Estimated by a model fitted to DFT

According to ML-HSE06, the nearest-neighbour pair of Y on the In sublattice and substitutional Ti on the Ga site in CuAu-type InGaAs2 (an ordered alloy) has a pair binding energy for a Fermi level at mid-gap of 0.01 eV.

At the ML-HSE06 level, Ta substituting for Zr with one Cu atom in an interstitial position as its nearest neighbour in monoclinic ZrO2 (P21/c) shows a pair binding energy at total charge +3 of -0.28 eV.

At the ML-predicted HSE06 level, an Al atom occupying a Hf site paired with a Te_O substitution in monoclinic HfO2 shows a complex binding energy, Al_Hf(-1) + Te_O(+2) → Al_Hf–Te_O(+1) of 2.56 eV.

At the surrogate HSE06 level, the first-neighbour pair formed by Hf substituting for Al and W at a site normally held by Al in alpha-Al2O3 shows a binding energy (positive if they attract) (Hf_Al(+1) + W_Al(0) → Hf_Al–W_Al(+1)) of 0.56 eV.

According to surrogate DFT-HSE06, interstitial Fe next to interstitial vanadium (V, which isn't a vacancy) in diamond cubic Si (Fd-3m) has a binding energy (positive if they attract) (Fe_i(0) + vanadium_i(0) → Fe_i–vanadium_i(0)) of 0.74 eV.

At the ML-estimated HSE06 level, F on P's site next to a vacancy of P in zinc-blende GaP shows a binding energy of the +3 complex of -0.06 eV.

According to ML-predicted HSE06, Nb substituting for La paired with Mg on the La sublattice at nearest-neighbour distance in hexagonal La2O3 has an energy released by the reaction Mg_La(-1) + Nb_La(-2) → Mg_La–Nb_La(-3) of 0.03 eV.

At the surrogate HSE06 level, C on N's site next to Nb on Ga's site in wurtzite GaN (P63mc) shows a fixed-charge binding energy (q = +1) of 1.5 eV.